Surrogate-model predictions

CoAl(110) on YSi(010) (CrB structure)
functional: estimated r²SCAN+rVV10
remark: this method has passed no lab check, and failed one on pairs that react
separation work: 2.46 J/m2

cubic LaSe(100) grown on hexagonal TiSe(101̄0)
functional: estimated r²SCAN+rVV10
ideal work of separation (W_sep): 0.94 J/m2

I41/amd TiO2(101) on Immm Sr2PdO3(001)
functional: estimated r²SCAN+rVV10
ideal work of separation (W_sep): 1.07 J/m2

tetragonal AgInSe₂(101) grown on cubic Ar(111)
functional: estimated r²SCAN+rVV10
ideal work of separation (W_sep): 0.15 J/m2

face-centered cubic Ni(100) grown on tetragonal NbP(001)
functional: estimated r²SCAN+rVV10
ideal work of separation (W_sep): 4.54 J/m2

P4/mbm V3B2(100) on Pm-3m YZn(110)
functional: estimated r²SCAN+rVV10
ideal work of separation (W_sep): 3.43 J/m2

hexagonal NiAs(101̄0) grown on tetragonal Ba₂HfS₄(001)
functional: estimated r²SCAN+rVV10
remark: this method failed a lab check: work of separation
ideal work of separation (W_sep): 0.59 J/m2

tetragonal CoPt(100) grown on α-W(110)
functional: estimated r²SCAN+rVV10
ideal work of separation (W_sep): 5.62 J/m2

rhombohedral RbIO₃(112̄0) grown on cubic SrS(100)
functional: estimated r²SCAN+rVV10
ideal work of separation (W_sep): 0.51 J/m2

monoclinic ZrS₃(001) grown on cubic Rb₂SnCl₆(110)
functional: estimated r²SCAN+rVV10
ideal work of separation (W_sep): 0.18 J/m2

face-centered cubic Au(110) grown on hexagonal YB₂(112̄0)
functional: estimated r²SCAN+rVV10
ideal work of separation (W_sep): 3.06 J/m2

tetragonal Sr₂TiO₄(001) grown on cubic GaN(100)
functional: estimated r²SCAN+rVV10
ideal work of separation (W_sep): 1.63 J/m2

hexagonal YGa₂(0001) grown on cubic Laves phase ZrW₂(111)
functional: estimated r²SCAN+rVV10
ideal work of separation (W_sep): 4.04 J/m2

R-3 MgTiO3(0001) on P-3m1 Ge2Sb2Te5(0001)
functional: estimated r²SCAN+rVV10
ideal work of separation (W_sep): 0.4 J/m2

tetragonal CoPt(001) grown on orthorhombic WP₂(021)
functional: estimated r²SCAN+rVV10
ideal work of separation (W_sep): 4.14 J/m2

Pm-3m FeCo(110) on R3m NiS(02-21)
functional: estimated r²SCAN+rVV10
ideal work of separation (W_sep): 2.8 J/m2

cubic YIr₂(111) grown on Cu3Au-type HfIr₃(111)
functional: estimated r²SCAN+rVV10
ideal work of separation (W_sep): 4.71 J/m2

Pt(001) on OsO2(110) (rutile structure)
functional: estimated r²SCAN+rVV10
remark: this method has passed no lab check, and failed one on pairs that react
separation work: 2.08 J/m2

Pm-3m TlBr(100) on P-3m1 CaMg2N2(0001)
functional: estimated r²SCAN+rVV10
ideal work of separation (W_sep): 0.35 J/m2

P63/mmc Be(10-10) on I4/mmm Pt2Si(112)
functional: estimated r²SCAN+rVV10
ideal work of separation (W_sep): 3.16 J/m2

hexagonal TiSe(101̄0) grown on cubic Laves phase YRh₂(100)
functional: estimated r²SCAN+rVV10
ideal work of separation (W_sep): 2.2 J/m2

cubic Fe(111) grown on hexagonal WS₂(0001)
functional: estimated r²SCAN+rVV10
remark: this method failed a lab check: work of separation
ideal work of separation (W_sep): 0.99 J/m2

tetragonal TiAl(110) grown on cubic CdS(100)
functional: estimated r²SCAN+rVV10
remark: this method failed a lab check: work of separation
ideal work of separation (W_sep): 2.04 J/m2

cubic Ta₃Al₂C(100) grown on cubic RbBr(100)
functional: estimated r²SCAN+rVV10
remark: this method failed a lab check: work of separation
ideal work of separation (W_sep): 0.77 J/m2